Estimates, from a fitted model

For each compound: ML-estimated second-order elastic constant C44 [GPa]; ML-estimated Debye temperature θ_D [K]; ML-estimated formation enthalpy per atom [eV/atom]; ML-estimated hardness H [HV]
Eu2 O7 Tc2: 80 440 -2.57 1072
Ti₀.₀₂V₀.₉₈: 33.7 391 -0.04 198
Pr21Mo8Sn7C12: 46.0 276 -0.51 506
RbNiI3: 4.31 121 -0.86 89
Er1 F4 Tl1: 21.0 227 -3.45 195
Br8 Li6 Ni1: 12.4 223 -1.54 83
Ag1 Br6 Cs2 Sc1: 8.7 145 -1.81 98
Fe0.72Mn0.28: 131 447 0.00 454
Ge₀.₀₄Ag₀.₉₆: 38.2 223 0.01 192
Ba2 Er1: 10.3 119 0.03 51
Zn0.9Ni0.1F2: 41.2 419 -2.59 312
Cu2 O4 Si1: 49.3 479 -1.79 750
cesium hexabromoselenate: 8.7 125 -1.08 78
Au₀.₈Pd₁.₂: 69 228 -0.07 143
Al1 Au1 O3: 82 424 -1.72 1106
ZrB4: 191 930 -0.66 3076
N0.6Al0.2Fe6.32Rh0.88 (Pm-3m): 92 377 -0.07 591
C₀.₉₉O₂Pd₀.₀₁: 4.64 207 -1.35 275
Au1 Cu1 Dy3 Hg6: 33.3 170 -0.52 218
silicon monoxide: 27.6 518 -2.12 1049
rhombohedral F6 I1 Rb1 (No. 148): 8.0 173 -1.92 112
K0.97Ba0.03: 1.83 87.8 -0.02 10.7
KCu2.4Au0.6: 13.1 205 0.01 239
Cd2 O3 Pt1: 38.5 296 -1.08 457
Hf2C: 47.7 321 -0.84 900
RbMg13: 17.0 353 0.01 133
ZrCO4: 71 618 -2.69 954
copper(I) fluoride: 16.0 233 -1.20 131
Mg₀.₆Cd₀.₄Cl₂: 8.0 229 -1.88 78
Si₀.₁₈₆Sn₀.₇₄₄N: 69 413 -0.19 1027
GdSbO4: 66 407 -2.66 694
F: 1.66 157 -0.22 53